| formula | functional | interface energy [J/m²] |
|---|---|---|
| Lu₅Si₃/AlGaN₂(101̄0) interface | ML-DFT (r2SCAN) | -0.07 |
| GdB₆/CdZnTe₂(001) interface | ML-DFT (r2SCAN) | 0.55 |
| TiNi/InP(110) interface | ML-DFT (r2SCAN) | -0.33 |
| Ca₅Si₃/GaN(0001̄) interface | ML-DFT (r2SCAN) | 0.83 |
| MoPt₂Si₃/4H-SiC(0001) interface | ML-DFT (r2SCAN) | 1.39 |
| PtPb₄/InGaP₂(110) interface | ML-DFT (r2SCAN) | 0.59 |
| NbCr2 on GaP(001) | ML-DFT (r2SCAN) | 0.41 |
| VSn₂/O-terminated diamond(001) interface | ML-DFT (r2SCAN) | -2.52 |
| Co₂Si/CdSe(0001̄) interface | ML-DFT (r2SCAN) | 1.46 |
| K/β-Ga₂O₃(010) interface | ML-DFT (r2SCAN) | 0.17 |
| Yb3Ge5 on diamond(001) | ML-DFT (r2SCAN) | 4.34 |
| ScP/O-terminated diamond(001) interface | ML-DFT (r2SCAN) | -3.79 |
| ZrN/c-BN(110) interface | ML-DFT (r2SCAN) | 3.66 |
| Ti₃Ir/AlGaN₂(0001) interface | ML-DFT (r2SCAN) | -1.01 |
| Ti5Si3 on ZnO(0001) | ML-DFT (r2SCAN) | -2.02 |
| PtCoO₂/α-Ga₂O₃(0001) interface | ML-DFT (r2SCAN) | 0.02 |
| NiP₃/InAs(001) interface | ML-DFT (r2SCAN) | 0.88 |
| ZrNi₂Si₂/InGaAs₂(110) interface | ML-DFT (r2SCAN) | 1.08 |
| WRh₃/Ge(110) interface | ML-DFT (r2SCAN) | 0.31 |
| Nb₅Si₃/6H-SiC(0001̄) interface | ML-DFT (r2SCAN) | 2.46 |
| WN/BeTe(001) interface | ML-DFT (r2SCAN) | -1.16 |
| Ti₃Ir/InP(110) interface | ML-DFT (r2SCAN) | -0.30 |
| Rh₂Ge/AlN(0001) interface | ML-DFT (r2SCAN) | 2.21 |
| ZrB₂/CdZnTe₂(110) interface | ML-DFT (r2SCAN) | 1.73 |
| HfB₂/ZnSe(001) interface | ML-DFT (r2SCAN) | 1.12 |
| LaRu₂/β-Ga₂O₃(001) interface | ML-DFT (r2SCAN) | -2.61 |
| TiGa3 on SiGe(001) | ML-DFT (r2SCAN) | 1.08 |
| Y₅Sn₃/GaAs(110) interface | ML-DFT (r2SCAN) | -0.91 |
| V₂C/Si(001) interface | ML-DFT (r2SCAN) | 1.53 |
| PdGe/6H-SiC(0001̄) interface | ML-DFT (r2SCAN) | 1.61 |
| YAu/InAs(001) interface | ML-DFT (r2SCAN) | -0.55 |
| ErH₂/ZnSe(001) interface | ML-DFT (r2SCAN) | -0.90 |